Calculated results with some random noise added

approximate HSE06 predicts that a complex of the O vacancy and a vacant O site in wurtzite BeO has a transition level below conduction band (+2/+1) of 5.48 eV.
approximate HSE06 gives the zirconium vacancy beside niobium substituting for zirconium in monoclinic ZrO2 an energy of the -3/-4 transition below the conduction band bottom of 1.14 eV.
approximate HSE06 predicts that a vacant O site beside an O vacancy in quartz-type GeO2 (remark: at or just beyond a band edge in HSE06) has a transition level below conduction band (-1/-2) of -0.7 eV.
approximate HSE06 predicts that a complex of Mg on the Al site and a H_i interstitial in wurtzite AlN has a +1/0 level below the conduction band minimum of 5.19 eV.